Approximate values: calculated results with some random noise added.

Turning to a Σ5(210) cobalt grain boundary with fluorine occupying interstitial position 1, the approximate r²SCAN (Ansatz, relaxing) segregation energy per defect amounts to about -1.23 eV.
Here the binding energy of the complex (energy released on pairing) for neutral defects for the Ta_{Zr}–v_{Zr} complex in monoclinic ZrO2 (remark: the host may rearrange around Ta_Zr–v_Zr(0); the host may rearrange around v_Zr(0); v_Zr can rearrange into a lower defect) is given by approximate HSE06 as 3.2 eV.
Note on the Li_{Al}–Zn_{Al} complex in wurtzite AlN (P63mc): ε(3−/2−) − Ev with approximate r2SCAN is 2.46 eV.
The binding energy of the complex (energy released on pairing) for neutral defects obtained with approximate HSE06 for the Sn_{In}–v_{In} complex in bixbyite In2O3 (Ia-3) is about 1.3 eV.
Entry for the Li_{Ga}–S_{O} complex in β-Ga2O3 (C2/m) (remark: Li_Ga–S_O(+4) has rearranged away from the named sites): approximate PBE0 ε(2+/4+) − Ev = about 2.51 eV.
With the approximate HSE06 functional, the Ec − ε(0/+) for Sn on Si's site next to interstitial O in alpha-quartz SiO2 (P3221) works out to 5.8 eV.
Q: What is the approximate HSE06 + SOC CBM of Al0.875Ga0.125As0.9375P0.0625 relative to GaAs for GaAs/Al0.875Ga0.125As0.9375P0.0625 on GaAs(001)? A: about 0.3 eV.
The approximate HSE06 prediction for the binding energy of the complex (energy released on pairing) for neutral defects of the Ge_{Si}–Zn_{Si} complex in diamond cubic Si (Fd-3m) is 0.33 eV.
With the approximate r2SCAN functional, the E_mig for 3D diffusion for Ge migration by the vacancy mechanism in SiC (F-43m, 3C, on Si's site, paired with a vacancy of Si, charge 0, unpaired electrons: 2) works out to 4.43 eV.
Based on approximate r2SCAN, the E_seg (relative to bulk Al0.5Ga0.5As) for the Mg-for-Al or Mg-for-Ga substitution at the heterointerface of Al0.5Ga0.5As on (001)-oriented GaAs (0.78·10¹⁴ at./cm²) is estimated at -0.01 eV.
Approximate HSE06 puts the band offset shift (Si0.5Ge0.5 − Si) for O as an interstitial at the interface of Si0.5Ge0.5 on Si(001) (1.69×10¹⁴ per cm²) (remark: the alloy is an ordered stand-in) at about 0.06 eV.
Here the ε(3−/−) − Ev for the v_{Hf}–Li_{i} complex in monoclinic HfO2 (P21/c) (remark: the atom fills the vacancy) is given by approximate r2SCAN as about 0.80 eV.
